Properties predicted by machine learning for materials that may not exist (not simulated directly).

Q: What does ML-r²SCAN give for the (10-17) surface of Sc5Te8 (R-3m)?
A: The surface energy is 0.4 J m⁻².